Estimates from a network trained on simulations for possibly hypothetical materials (not calculations)

ML-r2SCAN+rVV10 gives SrLaAsS in R3m a hole mass of 0.84 m_e.
ML-r2SCAN+U gives triclinic Ca2VTiO5 in P1 a hole mass of 6.2 m_e.
ML-r2SCAN meta-GGA predicts that orthorhombic NaBaBiS3 in Pnma has a hole mass of 1.41 m_e.
ML-r2SCAN+U predicts that monoclinic Pb4O2SBr2 in C2/m has a hole mass of 1.00 m_e.